Surrogate-model predictions

Crystal; Space group; System; Method; Remark; Result
diamond (carbon); -; Sn–F defect pair (Sn_C–F_i); ML-HSE06; -; binding energy (isolated defects minus complex) for Fermi level at the valence band maximum 1.04 eV
wurtzite aluminium nitride; -; Zn–Ni defect pair (Zn_Al–Ni_i); ML-estimated HSE06; shallow levels aren't counted; (+1/0) CTL above the VBM 1.84 eV
rutile stannic oxide; -; Fe–Sb defect pair (Fe_Sn–Sb_Sn); ML-HSE06; -; binding energy (isolated defects minus complex) for Fe_Sn (q = 0) + Sb_Sn (q = +1) → (Fe_Sn–Sb_Sn) (q = +1) 0.11 eV
cuprite dicopper oxide; -; Be–Sb defect pair (Be_Cu–Sb_Cu); surrogate HSE06; -; binding energy (isolated defects minus complex) for Be_Cu (q = +1) + Sb_Cu (q = 0) → (Be_Cu–Sb_Cu) (q = +1) 0.46 eV
sapphire (aluminium oxide); -; Ba–vacancy defect pair (Ba_Al–V_Al); ML-predicted HSE06; -; binding energy (isolated defects minus complex) for Ba_Al (q = -1) + V_Al (q = -3) → (Ba_Al–V_Al) (q = -4) -0.3 eV
m-hafnium dioxide; -; Zr–Na defect pair (Zr_Hf–Na_i); surrogate HSE06; shallow levels aren't counted; (+1/0) CTL above the VBM 5.22 eV
InGaZnO4; P2/m; Be on In's site next to Ga on In's site, an ordered alloy; ML-HSE06; -; binding energy (isolated defects minus complex) for neutral defects 0.14 eV
cubic yttrium(III) oxide; Ia-3, #206; Sr–vacancy defect pair (Sr_Y–V_Y); ML-estimated HSE06; shallow levels aren't counted; (0/-1) CTL above the VBM 1.41 eV
monoclinic zirconium oxide; -; C diffusing interstitially, q=0; ML-predicted r2SCAN; -; migration barrier 2.11 eV
c-indium sesquioxide; -; N–S defect pair (N_O–S_O); surrogate HSE06; -; binding energy (isolated defects minus complex) for neutral defects 0.49 eV
diamond-cubic germanium; -; Al–In defect pair (Al_Ge–In_Ge); estimated HSE06; -; binding energy (isolated defects minus complex) for Fermi level at the valence band maximum -0.12 eV
zinc blende boron monoarsenide; -; migration of the Ca_B–V_B pair, q=-4; surrogate r2SCAN; -; migration barrier 3.84 eV